Machine-learning estimates, not calculations

- tetragonal Pd4Se(001)/cubic HoHg(110) interface: ML-estimated r²SCAN+rVV10 work of separation per unit area 3.54 J/m^2
- tetragonal Cr5B3(001)/tetragonal Ta2Se(001) interface: ML-estimated r²SCAN+rVV10 work of separation per unit area 2.54 J/m^2
- hexagonal VB2(10-12)/cubic Si(110) interface: ML-estimated r²SCAN+rVV10 (remark: this method failed a lab check: work of separation) work of separation per unit area 3.16 J/m^2
- film of K(110) on CuAl2-type W2B(101): ML-estimated r²SCAN+rVV10 (remark: this method has passed no lab check, and failed one on pairs that react) interface separation energy 1.24 J/m^2
- Fm-3m TaN(100) on I4/mmm Sr4As2O(001): ML-estimated r²SCAN+rVV10 (remark: this method failed a lab check: work of separation) work of separation per unit area 0.88 J/m^2
- hexagonal Cr2AlC(0001)/tetragonal ZrO2(001) interface: ML-estimated r²SCAN+rVV10 (remark: this method failed a lab check: work of separation) work of separation per unit area 2.35 J/m^2
- Ti(0001) on LiTaO3(11−20) (lithium niobate structure): ML-estimated r²SCAN+rVV10 (remark: this method failed a lab check: a work of adhesion's change between two substrates) interface separation energy 3.06 J/m^2
- orthorhombic SrNbO3(100)/orthorhombic Nb3B4(001) interface: ML-estimated r²SCAN+rVV10 work of separation per unit area 2.94 J/m^2
- tetragonal RuO2(100)/cubic LaTe(100) interface: ML-estimated r²SCAN+rVV10 work of separation per unit area 2.91 J/m^2
- Os(0001) on Ti-ended TiB2(0001) (aluminium diboride structure): ML-estimated r²SCAN+rVV10 (remark: this method has passed no lab check, and failed one on pairs that react) interface separation energy 6.03 J/m^2
- P63/mcm Y5Si3(10-10) on Pmc21 InGaN2(010) [wurtzite (10-10)]: ML-estimated r²SCAN+rVV10 (remark: this method failed a lab check: work of separation) work of separation per unit area 2.68 J/m^2
- P-3m1 Ta2C(01-11) on P4/nmm InBi(001): ML-estimated r²SCAN+rVV10 work of separation per unit area 1.7 J/m^2
- cubic ZnTe(110)/rhombohedral RbErS2(10-14) interface: ML-estimated r²SCAN+rVV10 work of separation per unit area 0.4 J/m^2
- cubic YAg(110)/tetragonal Nb3Si2(100) interface: ML-estimated r²SCAN+rVV10 work of separation per unit area 2.88 J/m^2
- rhombohedral Sr2NI(0001)/cubic Li2S(110) interface: ML-estimated r²SCAN+rVV10 work of separation per unit area 0.2 J/m^2
- cubic TmAu(100)/cubic Co2MnSi(111) interface: ML-estimated r²SCAN+rVV10 work of separation per unit area 3.94 J/m^2
- Fd-3m NdMg2(111) on Pm-3m NiAl(111): ML-estimated r²SCAN+rVV10 work of separation per unit area 3.1 J/m^2
- cubic Pt(100)/cubic Co2FeGa(111) interface: ML-estimated r²SCAN+rVV10 work of separation per unit area 4.92 J/m^2
- tetragonal CoGa3(111)/rhombohedral SrSn2As2(0001) interface: ML-estimated r²SCAN+rVV10 work of separation per unit area 0.99 J/m^2
- cubic Co2FeGa(111)/trigonal BiPO4(0001) interface: ML-estimated r²SCAN+rVV10 (remark: this method failed a lab check: work of separation) work of separation per unit area 1.55 J/m^2
- Pnma IrGe(011) on Pm-3m Sc3InN(100): ML-estimated r²SCAN+rVV10 work of separation per unit area 3.08 J/m^2
- P4/mmm CuAu(101) on Fm-3m YSe(100): ML-estimated r²SCAN+rVV10 work of separation per unit area 1.85 J/m^2
- cubic HoTl(100)/cubic ScAl3(100) interface: ML-estimated r²SCAN+rVV10 work of separation per unit area 2.47 J/m^2
- Y(0001) on GaN(10−10) (wurtzite structure): ML-estimated r²SCAN+rVV10 (remark: this method failed its lab check) interface separation energy 2.92 J/m^2
- P-6m2 NbN(10-12) on P6/mmm YCu5(10-10): ML-estimated r²SCAN+rVV10 work of separation per unit area 3.5 J/m^2
- trigonal BaMg2As2(0001)/cubic NaCl(110) interface: ML-estimated r²SCAN+rVV10 work of separation per unit area 0.47 J/m^2
- cubic Na(110)/orthorhombic ZrGe(010) interface: ML-estimated r²SCAN+rVV10 work of separation per unit area 0.94 J/m^2
- Pm-3m ZrIr3(100) on Pc Ag2ZnSiO4(010): ML-estimated r²SCAN+rVV10 (remark: this method failed a lab check: work of separation) work of separation per unit area 2.77 J/m^2
- film of La(111) on fluorite-type CoSi2(111): ML-estimated r²SCAN+rVV10 (remark: this method has passed no lab check, and failed one on pairs that react) interface separation energy 3.49 J/m^2
- cubic TbMg(100)/cubic LiGa(111) interface: ML-estimated r²SCAN+rVV10 work of separation per unit area 1.79 J/m^2
- P63/mmc Zr3Al3C5(0001) on P42/mnm TiO2(110): ML-estimated r²SCAN+rVV10 (remark: this method failed a lab check: work of separation) work of separation per unit area 2.1 J/m^2
- hexagonal ThIr5(0001)/trigonal CaMg2Sb2(0001) interface: ML-estimated r²SCAN+rVV10 (remark: this method failed a lab check: work of separation) work of separation per unit area 3.14 J/m^2